Learned estimates of DFT results.

Ca7Al2Sn6Pd3 (space group C2/m) | ML-DFT-r2SCAN | reflectance (650 nm) 48.7 %
AgScSi2O6 (space group C2/c) | ML-DFT-r2SCAN | highest longitudinal phonon frequency at gamma 1125 cm-1
Ba20Ga3Si (space group Cmmm) | ML-DFT-r2SCAN | hydrostatic bulk modulus 9 GPa
Hf5Ru4Ge (space group P4/mmm) | ML-DFT-r2SCAN | interband ε2 (5 eV) 14.1